According to ML-r2SCAN, from the Fermi surface, Sc18Cu4Ge2NO4 in P-4m2 has a mean plasma frequency of 1.67 eV. At the ML-r2SCAN+rVV10 level, Cu6Al5 in C2/c shows a formation energy of -0.21 eV/atom. According to ML-r²SCAN, Ho2Ni5B4 in C2/m (remark: without LO-TO splitting) has a highest zone-center phonon of 785 cm-1. At the ML-r2SCAN+rVV10 level, Fm-3m TaN(100) on Pm-3m TbZn(100), fit 3 (remark: this method failed a lab check) shows a work of separation of 2.55 J/m². At the ML-r²SCAN level, the (010) surface plane of P2Se9S16 in Pcca shows a surface energy of 0.09 J/m2. According to ML-r²SCAN, Sr4Au in Fdd2 has a formation energy of -0.35 eV/atom. At the ML-r²SCAN level, amorphous SiO2/HfO2 with an oxide layer of 50% Ra and 50% Sc, at 10.9×10¹⁴ cations/cm² (remark: a learned potential made the glass; this method failed a lab check; the HfO2 is largely crystalline) shows a threshold shift of -0.701 V. According to ML-r²SCAN, a-ZrO2 with a MgW overlayer (remark: a learned potential made the glass) has a unrelaxed work of separation of 2.13 J/m². According to ML-r²SCAN, Sc3SiC in Cmcm has a resistivity at 300 K of 50 μΩ cm. At the ML model of the study of a defect (r2SCAN+rVV10, against HSE06's band edges) level, the Ag interstitial (Ag_i) in mohite (dicopper tin trisulfide) (remark: further charges may be stable) shows a defect's formation energy in mid-gap, under the growth that favours it of 1.40 eV. At the ML-rev-vdW-DF2 level, lanthanum dichloride (LaCl2) in I4/mmm shows a formation energy of -2.41 eV/atom. According to ML-r²SCAN, amorphous As88Ti12 oxynitride with 12% N (remark: a learned potential made the glass) has a formation energy of -1.78 eV/atom.